Properties predicted by machine learning for known or invented materials.

an ML model of the study of adsorption in HSE06+D4 (starting from r2SCAN+rVV10's structures) predicts that BaMnSi2S6 (11-1) (C2/c, no. 15) has an adsorption energy of O by HSE06+D4 of 1.26 eV.
an ML model of the study of adsorption in HSE06+D4 (starting from r2SCAN+rVV10's structures) gives Bi3Se2 (01-15) (R-3m, no. 166) an adsorption energy of CO by HSE06+D4 of -0.17 eV.